Approximate values from a learned model for materials that may not exist

Task: estimate the ML-r2SCAN+rVV10 result for ML antimony telluride on a tantalum diselenide electrode.
Answer: unrelaxed work of separation 0.30 J/m²

Task: estimate the ML-r2SCAN+rVV10 result for ML palladium disulfide on a tin(100) electrode.
Answer: unrelaxed work of separation 0.44 J/m²

Q: What does ML-r2SCAN+rVV10 give for monolayer PtS2 on Os(0001)?
A: The unrelaxed work of separation is 1.91 J/m².

Q: What does ML-r2SCAN+rVV10 give for monolayer SnSe on Td-MoTe2?
A: The unrelaxed work of separation is 0.36 J/m².